Q: What does ML-HSE06 with spin–orbit coupling give for the interface of Ga0.4375In0.5625As with Ge (substrate: InP(001)) (remark: this method failed a lab check)?
A: The conduction band step from In0.5625Ga0.4375As to Ge is 0.14 eV.

Task: estimate the ML-HSE06 with spin–orbit coupling result for the interface of In0.0625Ga0.9375As0.875Sb0.125 with GaAs (substrate: GaAs0.625Sb0.375(110)) (remark: this method failed a lab check).
Answer: conduction band step from In0.0625Ga0.9375As0.875Sb0.125 to GaAs -0.01 eV

Q: What does ML-HSE06 with spin–orbit coupling give for the interface of AlSb0.5As0.5 with InP0.75As0.25 (substrate: In0.25Ga0.75As(001)) (remark: this method failed a lab check)?
A: The conduction band step from AlAs0.5Sb0.5 to InAs0.25P0.75 is -0.55 eV.

Task: estimate the ML-HSE06 with spin–orbit coupling result for the interface of Al0.125Ga0.875As0.75Sb0.25 with InP (substrate: InP(110)) (remark: this method failed a lab check).
Answer: conduction band step from Al0.125Ga0.875As0.75Sb0.25 to InP 0.01 eV

Task: estimate the ML-HSE06 with spin–orbit coupling result for the interface of GaSb with Al0.875In0.125As (substrate: In0.125Ga0.875P(110)) (remark: this method failed a lab check).
Answer: conduction band step from GaSb to In0.125Al0.875As 0.07 eV

Task: estimate the ML-HSE06 with spin–orbit coupling result for Al0.9375Ga0.0625N/In0.125Al0.125Ga0.75N on GaN(0001) (remark: this method failed a lab check).
Answer: conduction band step from Al0.9375Ga0.0625N to In0.125Al0.125Ga0.75N -1.43 eV

Q: What does ML-HSE06 with spin–orbit coupling give for the interface of In0.5Al0.125Ga0.375As0.6875P0.3125 with Al0.75In0.25P (substrate: GaAs(001)) (remark: this method failed a lab check)?
A: The conduction band step from In0.5Al0.125Ga0.375As0.6875P0.3125 to In0.25Al0.75P is 0.04 eV.

Q: What does ML-HSE06 with spin–orbit coupling give for the interface of Mg0.0625Zn0.9375S with Al0.1875Ga0.8125As0.625P0.375 (substrate: In0.375Ga0.625As(001)) (remark: this method failed a lab check)?
A: The conduction band step from Zn0.9375Mg0.0625S to Al0.1875Ga0.8125As0.625P0.375 is 0.05 eV.

Task: estimate the ML-HSE06 with spin–orbit coupling result for the interface of GaSb0.8125As0.1875 with In0.5625Ga0.4375As0.75Sb0.25 (substrate: GaSb(110)) (remark: this method failed a lab check).
Answer: conduction band step from GaAs0.1875Sb0.8125 to In0.5625Ga0.4375As0.75Sb0.25 -0.53 eV

Task: estimate the ML-HSE06 with spin–orbit coupling result for In0.5Ga0.5As0.9375Sb0.0625/AlP on InP(001) (remark: this method failed a lab check).
Answer: conduction band step from In0.5Ga0.5As0.9375Sb0.0625 to AlP 0.25 eV

Task: estimate the ML-HSE06 with spin–orbit coupling result for the interface of Sn0.03125Ge0.96875 with Ge (substrate: Ge(001)) (remark: this method failed a lab check).
Answer: conduction band step from Ge0.96875Sn0.03125 to Ge 0.04 eV

Q: What does ML-HSE06 with spin–orbit coupling give for In0.75Ga0.25As0.5Sb0.5/Al0.25Ga0.75Sb on InP(110) (remark: this method failed a lab check)?
A: The conduction band step from In0.75Ga0.25As0.5Sb0.5 to Al0.25Ga0.75Sb is 0.52 eV.

Q: What does ML-HSE06 with spin–orbit coupling give for the interface of GaAs with Al0.4375In0.5625As (substrate: GaAs(001)) (remark: this method failed a lab check)?
A: The conduction band step from GaAs to In0.5625Al0.4375As is 0.02 eV.

Q: What does ML-HSE06 with spin–orbit coupling give for the interface of Si0.90625Ge0.03125Sn0.0625 with Ge0.84375Si0.15625 (substrate: Si0.75Ge0.25(001)) (remark: this method failed a lab check)?
A: The conduction band step from Si0.90625Ge0.03125Sn0.0625 to Si0.15625Ge0.84375 is 0.34 eV.

Q: What does ML-HSE06 with spin–orbit coupling give for the interface of Ga0.875Al0.125Sb with Ga0.9375In0.0625Sb (substrate: Al0.125Ga0.875Sb(001)) (remark: this method failed a lab check)?
A: The conduction band step from Al0.125Ga0.875Sb to In0.0625Ga0.9375Sb is -0.14 eV.

Q: What does ML-HSE06 with spin–orbit coupling give for the interface of Ga0.1875In0.8125As with In0.5625Al0.4375As0.75Sb0.25 (substrate: InAs(001)) (remark: this method failed a lab check)?
A: The conduction band step from In0.8125Ga0.1875As to In0.5625Al0.4375As0.75Sb0.25 is 0.60 eV.

Task: estimate the ML-HSE06 with spin–orbit coupling result for the interface of Ga0.8125Al0.1875N with Al0.75In0.25N (substrate: Al0.5Ga0.5N(0001)) (remark: this method failed a lab check).
Answer: conduction band step from Al0.1875Ga0.8125N to In0.25Al0.75N -0.20 eV

Q: What does ML-HSE06 with spin–orbit coupling give for the interface of In0.9375Al0.0625As0.5P0.5 with InP0.625As0.375 (substrate: GaSb(001)) (remark: this method failed a lab check)?
A: The conduction band step from In0.9375Al0.0625As0.5P0.5 to InAs0.375P0.625 is -0.02 eV.

Q: What does ML-HSE06 with spin–orbit coupling give for the interface of Al0.375In0.625P with In0.1875Al0.4375Ga0.375P (substrate: GaAs(001)) (remark: this method failed a lab check)?
A: The conduction band step from In0.625Al0.375P to In0.1875Al0.4375Ga0.375P is -0.24 eV.

Task: estimate the ML-HSE06 with spin–orbit coupling result for the interface of In0.5Al0.1875Ga0.3125As with In0.75Al0.25As0.8125P0.1875 (substrate: InP(001)) (remark: this method failed a lab check).
Answer: conduction band step from In0.5Al0.1875Ga0.3125As to In0.75Al0.25As0.8125P0.1875 0.08 eV

Task: estimate the ML-HSE06 with spin–orbit coupling result for ZnSe0.6875Te0.3125/In0.4375Ga0.5625As0.25P0.75 on GaAs(001) (remark: this method failed a lab check).
Answer: conduction band step from ZnSe0.6875Te0.3125 to In0.4375Ga0.5625As0.25P0.75 -0.18 eV

Q: What does ML-HSE06 with spin–orbit coupling give for the interface of InSb with AlAs (substrate: AlAs0.9375Sb0.0625(001)) (remark: this method failed a lab check)?
A: The conduction band step from InSb to AlAs is 0.47 eV.

Task: estimate the ML-HSE06 with spin–orbit coupling result for the interface of In0.1875Ga0.8125As0.75Sb0.25 with GaP0.125As0.875 (substrate: GaAs(001)) (remark: this method failed a lab check).
Answer: conduction band step from In0.1875Ga0.8125As0.75Sb0.25 to GaAs0.875P0.125 0.18 eV

Q: What does ML-HSE06 with spin–orbit coupling give for the interface of Cd0.375Hg0.625S with InP (substrate: InP(110)) (remark: this method failed a lab check)?
A: The conduction band step from Hg0.625Cd0.375S to InP is 0.76 eV.

Q: What does ML-HSE06 with spin–orbit coupling give for the interface of Cd0.875Hg0.125S with Al0.1875Ga0.8125As0.8125Sb0.1875 (substrate: InP(001)) (remark: this method failed a lab check)?
A: The conduction band step from Hg0.125Cd0.875S to Al0.1875Ga0.8125As0.8125Sb0.1875 is 0.53 eV.

Task: estimate the ML-HSE06 with spin–orbit coupling result for the interface of In0.3125Ga0.6875As0.3125Sb0.6875 with In0.25Al0.375Ga0.375As (substrate: In0.25Al0.75Sb(001)) (remark: this method failed a lab check).
Answer: conduction band step from In0.3125Ga0.6875As0.3125Sb0.6875 to In0.25Al0.375Ga0.375As 0.01 eV

Task: estimate the ML-HSE06 with spin–orbit coupling result for the interface of GaSb with Al0.625Ga0.375As0.75Sb0.25 (substrate: GaAs(110)) (remark: this method failed a lab check).
Answer: conduction band step from GaSb to Al0.625Ga0.375As0.75Sb0.25 0.18 eV

Q: What does ML-HSE06 with spin–orbit coupling give for the interface of In0.5Al0.0625Ga0.4375As with CdTe0.25Se0.75 (substrate: In0.375Al0.625As(001)) (remark: this method failed a lab check)?
A: The conduction band step from In0.5Al0.0625Ga0.4375As to CdSe0.75Te0.25 is -0.04 eV.

Task: estimate the ML-HSE06 with spin–orbit coupling result for Zn0.1875Mg0.8125S0.0625Se0.9375/In0.3125Al0.6875As on InP(001) (remark: this method failed a lab check).
Answer: conduction band step from Zn0.1875Mg0.8125S0.0625Se0.9375 to In0.3125Al0.6875As -0.04 eV

Task: estimate the ML-HSE06 with spin–orbit coupling result for Si0.59375Ge0.40625/Zn0.125Cd0.875S on Si0.25Ge0.75(001) (remark: this method failed a lab check).
Answer: conduction band step from Si0.59375Ge0.40625 to Zn0.125Cd0.875S -0.28 eV

Q: What does ML-HSE06 with spin–orbit coupling give for the interface of MgSe0.6875S0.3125 with Ga0.25Al0.75As (substrate: GaSb(001)) (remark: this method failed a lab check)?
A: The conduction band step from MgS0.3125Se0.6875 to Al0.75Ga0.25As is -0.35 eV.

Task: estimate the ML-HSE06 with spin–orbit coupling result for the interface of Ge0.5Si0.5 with Ge0.71875Si0.28125 (substrate: Si0.03125Ge0.96875(001)) (remark: this method failed a lab check).
Answer: conduction band step from Si0.5Ge0.5 to Si0.28125Ge0.71875 0.22 eV